Properties predicted by machine learning for known or invented materials:

Within ML-r²SCAN, Ca2Ag2In3 (space group C2/m) is found to have a D(E_F) of 0.408 per eV per atom.
orthorhombic OsPd₂Mo₄ (space group Cmmm) was studied in ML-r²SCAN, where its estimated band gap with SOC equals 0.00 eV.
monoclinic Sr₂Al₃InAs₃Ir (space group Pm) was studied in ML-r²SCAN, where its stiffness coefficient c13 equals 41 GPa.
Y3Au6Ge2Si (space group P-3m1) was studied in ML-r²SCAN, where its CIELAB lightness equals 78.8.
Within ML-r²SCAN, orthorhombic Tl₅Y₃O₁₂ (space group I2₁2₁2₁) is found to have a Poisson's ratio of 0.352.
Within ML-r²SCAN, tetragonal In₈Fe₂Co₄Ni₂₀Ir (space group I4̄m2) is found to have a spin polarization at the Fermi level of -46 %.
trigonal Li₅Ti₃Tl₂Sn₅Te₃S₂ (space group P3̄m1) was studied in ML-r²SCAN, where its intensity reflection coefficient at 550 nm equals 45.5 %.
Within ML-DD-RSH-CAM, Au on In's site in In4As3P (space group P-43m) (remark: further charges may be stable) is found to have a (0/1-) thermodynamic transition level below the conduction band edge of 0.39 eV.
Within ML-HSE06 + spin-orbit coupling, the Al₀.₁₈₇₅Ga₀.₈₁₂₅As₀.₈₁₂₅P₀.₁₈₇₅–CdₓMg₁₋ₓS (x = 0.125) heterointerface (substrate: GaAs(001)) is found to have an estimated band gap of Cd₀.₁₂₅Mg₀.₈₇₅S of 4.08 eV.
Within ML-r²SCAN, triclinic MnSn₃Ge₈Te₁₂ (space group P1̄) is found to have a polaron binding energy for holes of 5.3 meV.
Within ML-r²SCAN, tetragonal PdWAg₂ (space group P4/mmm) is found to have an ε_2^inter(1 eV) of 40.8.
tetragonal Ca₂Au₃ZnAg₄ (space group P4̄m2) was studied in ML-r²SCAN, where its ε_2^inter(1 eV) equals 31.9.